Estimated by a model fitted to DFT

Task: estimate the ML-predicted r2SCAN+rVV10 result for Fm-3m Ag(100) on P4/mmm CoPt(101).
Answer: work of separation (WoS) 2.7 J m-2

Task: estimate the ML-predicted r2SCAN+rVV10 result for P43212 Y2Ge2O7(001) on Fm-3m CaTe(100).
Answer: work of separation (WoS) 0.8 J m-2

Q: What does ML-predicted r2SCAN+rVV10 give for I4/m Ti4O5(001) on Fd-3m HfW2(111)?
A: The work of separation (WoS) is 3.5 J m-2.

Q: What does ML-predicted r2SCAN+rVV10 give for V₃B₂(100) deposited on As₂Se₃(010) (remark: this method failed a lab check: work of separation)?
A: The work of separation (WoS) is 3 J m-2.

Q: What does ML-predicted r2SCAN+rVV10 give for Ca(001)/MnP-structured IrSi(011) (remark: this method has passed no lab check, and failed one on pairs that react)?
A: The interfacial cleavage energy is 2.6 J m-2.

Q: What does ML-predicted r2SCAN+rVV10 give for TiAl₃(101) deposited on Ni₂Si(001)?
A: The work of separation (WoS) is 4.5 J m-2.

Q: What does ML-predicted r2SCAN+rVV10 give for P213 CoSi(110) on Pnma Pd3B(001)?
A: The work of separation (WoS) is 3.3 J m-2.

Task: estimate the ML-predicted r2SCAN+rVV10 result for P63/mmc Ti2GaN(10-11) on Pm-3m ScRh3(100).
Answer: work of separation (WoS) 4.3 J m-2

Task: estimate the ML-predicted r2SCAN+rVV10 result for TaO₂(110) deposited on Sb₂TeSe₂(0001) (remark: this method failed a lab check: work of separation).
Answer: work of separation (WoS) 0.5 J m-2

Task: estimate the ML-predicted r2SCAN+rVV10 result for YSb(100) deposited on LaPb₃(100).
Answer: work of separation (WoS) 1 J m-2

Task: estimate the ML-predicted r2SCAN+rVV10 result for I4/m Ba2CaWO6(110) on I4/mmm Ba2PbO4(001).
Answer: work of separation (WoS) 2.2 J m-2

Q: What does ML-predicted r2SCAN+rVV10 give for Pnma TiSi(110) on Fm-3m KI(100) (remark: this method failed a lab check: work of separation)?
A: The work of separation (WoS) is 0.5 J m-2.

Q: What does ML-predicted r2SCAN+rVV10 give for Zr₅Te₄(110) deposited on Hf₅Te₄(110)?
A: The work of separation (WoS) is 1.5 J m-2.

Task: estimate the ML-predicted r2SCAN+rVV10 result for Pd₇Se₄(010) deposited on NiGe(011).
Answer: work of separation (WoS) 2.4 J m-2

Task: estimate the ML-predicted r2SCAN+rVV10 result for NdSe(100) deposited on RbSmO₂(10-11) (remark: this method failed a lab check: work of separation).
Answer: work of separation (WoS) 0.7 J m-2

Task: estimate the ML-predicted r2SCAN+rVV10 result for Al(110) deposited on WC(11-20).
Answer: work of separation (WoS) 3.6 J m-2